Machine-learning estimates, not calculations

compound	symmetry	case	functional	migration barrier [eV]
zinc-blende ZnSe	F-43m	Mn diffusing interstitially, charge state +2	ML-estimated r2SCAN	0.61
zinc-blende GaAs	F-43m	Cu diffusing interstitially, charge state 0	ML-HSE06	0.27
bixbyite In2O3	Ia-3	vacancy-assisted diffusion of substitutional Nb on In sites, charge state -1	estimated r2SCAN	3.03
zinc-blende ZnTe	F-43m	Fe diffusing interstitially, charge state 0	ML-r2SCAN	0.51
4H-SiC	P6_3mc	Zr diffusing interstitially, charge state +1	ML-HSE06	2.39
HfO2	Pca21	W migration by the interstitial mechanism, polar orthorhombic, charge +3	ML-r2SCAN	2.93
GaN	P63mc	Ru migration by the interstitial mechanism, wurtzite, charge +1	surrogate HSE06	1.59
rock-salt MgO	Fm-3m	Cu diffusing interstitially, charge state +2	ML-r2SCAN	0.63
β-Ga2O3	C2/m	vacancy-assisted diffusion of substitutional Cu on Ga sites, charge state -4	estimated r2SCAN	1.92
zinc-blende GaSb	F-43m	Sn diffusing interstitially, charge state 0	surrogate HSE06	0.9
rutile GeO2	P4_2/mnm	Cr diffusing interstitially, charge state +1	ML-predicted r2SCAN	0.58
zinc-blende BAs	F-43m	Sr diffusing interstitially, charge state +2	estimated r2SCAN	2.29
bixbyite Y2O3	Ia-3	W diffusing interstitially, charge state +1	ML-HSE06	1.92
zircon-type HfSiO4	I4_1/amd	Au diffusing interstitially, charge state +3	ML-estimated HSE06	1.02
θ-Al2O3	C2/m	Sn diffusing interstitially, charge state +2	ML-r2SCAN	1.21
fluorite-type CaF2	Fm-3m	S diffusing interstitially, charge state +2	ML-estimated r2SCAN	1.24
tetragonal SnO	P4/nmm	Zr diffusing interstitially, charge state +2	estimated r2SCAN	1.08
tetragonal ZrO2	P4_2/nmc	vacancy-assisted diffusion of substitutional Si on Zr sites, charge state -4	estimated r2SCAN	3.2
ZnS	F-43m	I migration by the vacancy mechanism, zinc-blende, on S's site, paired with a vacancy of S, charge +1	estimated HSE06	2.82
rhombohedral LiTaO3	R3c	Pt diffusing interstitially, charge state +2	ML-r2SCAN	1.95
bixbyite Sc2O3	Ia-3	B diffusing interstitially, charge state +1	ML-estimated HSE06	1.7
fcc Al	Fm-3m	vacancy-assisted diffusion of substitutional Na on Al sites	estimated r2SCAN	1.21
garnet Y3Al5O12	Ia-3d	Br diffusing interstitially, charge state -1	ML-r2SCAN	1.02
diamond-cubic Ge	Fd-3m	vacancy-assisted diffusion of substitutional Re on Ge sites, charge state +1	surrogate r2SCAN	1.86
rhombohedral LaAlO3	R-3c	Pt diffusing interstitially, charge state +2	ML-predicted HSE06	2.47
orthorhombic Si2N2O	Cmc2_1	Fe diffusing interstitially, charge state +1	surrogate r2SCAN	0.47
orthorhombic YF3	Pnma	Ni diffusing interstitially, charge state +3	ML-r2SCAN	1.95
bulk 2H-WS2	P6_3/mmc	Sn diffusing interstitially, charge state +4	estimated HSE06	1.59
diamond-cubic Si	Fd-3m	vacancy-assisted diffusion of substitutional Zn on Si sites, charge state +2	estimated r2SCAN	1.33
bulk 2H-WSe2	P6_3/mmc	Fe diffusing interstitially, charge state 0	ML-predicted r2SCAN	1.08
TiO2	P42/mnm	Ba migration by the interstitial mechanism, rutile, charge +2	surrogate r2SCAN	1.68
bcc Nb	Im-3m	vacancy-assisted diffusion of substitutional I on Nb sites	surrogate r2SCAN	1.22